Output of a DFT surrogate

[ML-r2SCAN with HSE06's shift] amorphous Al70Ti16Pd9Y5 oxide (remark: a learned potential made the glass; this method failed a lab check): predicted Tauc-plot optical bandgap = 4.2 eV
[ML-r2SCAN with HSE06 band edges] Ni contact on AlGaSb2(110) (remark: this method failed a lab check): φBn = 0.4 eV
[ML-r2SCAN] ScIn3Se6 in Cmc21: hole effective mass = 1.3 m0
[ML-r2SCAN] tetragonal strontium mercury fluoride (Sr2HgF6) in P42/mnm, no. 136: low-frequency dielectric constant = 7
[ML-r2SCAN] triclinic magnesium cobalt rhodium sulfide (Mg2Co2Rh4S11) in P-1, no. 2: conduction-band effective mass = 1.3 m0
[ML-r2SCAN with HSE06's shift] Se44Ta31Ge17Si8 glass (remark: a learned potential made the glass; this method failed a lab check): predicted Tauc-plot optical bandgap = 1.9 eV
[ML-r2SCAN] cubic Ni-Pd-Rh compound NiPdRh10 in Im-3m, no. 229 (remark: without LO-TO splitting): highest-frequency Γ mode without LO–TO splitting = 236 cm^-1
[ML-r2SCAN] Mg2La contact on Ge(110): γ_int = -1.2 J/m²
[ML-r2SCAN+rVV10] orthorhombic potassium cesium selenide (KCsSe) in Pnma, no. 62: Tr(κL)/3 of the isotopically pure material at 300 K (BTE, r2SCAN functional) = 0.7 W/mK
[ML-r2SCAN] orthorhombic Sr-Cu-Ga compound SrCu4Ga(0 1 0) in Cmmm, no. 65: r2SCAN Ead(N2) = 0.0 eV
[ML-r2SCAN+rVV10] 1L GaS contacted by Ta2Se: rigid work of separation = 0.3 J/m²
[ML-r2SCAN+rVV10] As36Se34Ge30 glass (remark: a learned potential made the glass): E_form = 0.0 eV per atom
[ML-r2SCAN+rVV10] monoclinic Y6ZnCuSn2S14 in Cc, no. 9: hole effective mass = 7 m0
[ML-r2SCAN+U] Ag3CuF8 in C222: predicted energy gap = 0.2 eV
[ML-r2SCAN] non-crystalline Fe57B21Zr15Ta7 (remark: a learned potential made the glass; the modulus is about 15% above a fully relaxed glass's): Young's modulus = 150 GPa
[ML-r2SCAN] Cu3SiO5 in Cmc21: conduction-band effective mass = 9 m0
[ML-r2SCAN] AuSn4Te5 in I4/mmm: formation energy = -0.2 eV per atom
[ML-r2SCAN] Pt2CuSc in P4/mmm, (102) surface: surface formation energy = 1.7 J/m²
[ML-r2SCAN] trigonal BiSiSbO6 in P-31c, no. 163: low-frequency dielectric constant = 23
[an ML model of the study of a defect (r2SCAN, against HSE06's band edges)] monoclinic Li3Ag2BiGa4Al2O12 in C2/m, no. 12, Si_{Ga} center (remark: further charges may be stable): defect formation energy at mid-gap under the most favorable growth conditions = 1.4 eV
[ML-r2SCAN] Zr5MnGaFe3Co4 in Pc: Drude plasma energy ħΩ_p = 2.0 eV
[ML-HSE06] monoclinic Rb2HAsO4·2H2O in P21/c, no. 14: predicted energy gap = 6.1 eV
[ML-r2SCAN] monoclinic Zr20Sc3Mn3Al3Sn6 in Cm, no. 8: shear elastic modulus = 51 GPa
[ML-r2SCAN+rVV10] S79Sb11Ge10 glass (remark: a learned potential made the glass): density ρ = 2.8 g cm⁻³
[ML-r2SCAN+rVV10 with HSE06 band edges] tetragonal InGaP2(112) [zincblende (110)]/GaSe(0001) [P63/mmc] junction: ΔEv (InGaP2 relative to GaSe) = 0.1 eV
[ML-r2SCAN+rVV10] S61Se32Sb7 glass (remark: a learned potential made the glass): density ρ = 3.1 g cm⁻³
[ML-r2SCAN] monoclinic NiSi3P3 in P21, no. 4: shear elastic modulus = 64 GPa
[ML-RPBE] PtO2 in Pa-3, (201) surface: RPBE-calculated nitrogen adsorption energy ΔE_N* = 1.6 eV
[ML-HSE06 + SOC] CdTe–Zn0.1875Cd0.5Mg0.3125Te heterointerface, (001) orientation, at the in-plane lattice constant of CdTe (remark: this method failed a lab check): ΔEc (Zn0.1875Cd0.5Mg0.3125Te relative to CdTe) = 0.3 eV
[ML-RPBE] orthorhombic AcPTl(0 1 1) in Pmc21, no. 26: RPBE-calculated carbon adsorption energy ΔE_C* = 3.4 eV
[ML-r2SCAN+rVV10] monoclinic Lu2WO6(101)/hexagonal MoSe2(0001) (remark: this method failed a lab check): ideal work of separation = 0.4 J/m²
[ML-r2SCAN+rVV10] triclinic Ca3AlMoS4N2 in P1, no. 1: formation energy = -1.6 eV per atom